# Learned estimates of DFT results

When Pb2GdSbO6 (space group No. 12) is calculated with ML-r²SCAN shifted to the HSE06 gap, the onset of direct absorption at 10 per μm is 4.33 eV.
When AlSbAt4 (space group C2/m) is calculated with ML-r²SCAN shifted to the HSE06 gap + spin-orbit coupling, the onset of direct absorption at 10 per μm is 1.61 eV.
When Cs2AuP (space group Cmcm) is calculated with ML-r²SCAN+rVV10 shifted to the HSE06 gap, the onset of direct absorption at 10 per μm is 2.17 eV.
When KSn2MoF8 (space group No. 2) is calculated with ML-r²SCAN+U shifted to the HSE06 gap, the onset of direct absorption at 10 per μm is 4.67 eV.
We ran ML-r²SCAN shifted to the HSE06 gap on Sr2Ca(BO3)2 (space group No. 12) and found that its onset of direct absorption at 10 per μm is 7.45 eV.
We ran ML-r²SCAN shifted to the HSE06 gap on NiBr (space group No. 225) and found that its onset of direct absorption at 10 per μm is 3.23 eV.
When CdH3SCl3 (space group No. 6) is calculated with ML-r²SCAN shifted to the HSE06 gap + spin-orbit coupling, the onset of direct absorption at 10 per μm is 5.44 eV.
We ran ML-r²SCAN+rVV10 shifted to the HSE06 gap on K8H3Br4Cl (space group No. 166) and found that its onset of direct absorption at 10 per μm is 5.46 eV.